# Neural-network predictions for possibly hypothetical materials (not simulated directly)

With ML-r2SCAN+rVV10, we obtain for amorphous Fe91Te5Ge4 oxide (remark: a learned potential made the glass) a formation energy per atom (E_form) of -1.96 eV per atom.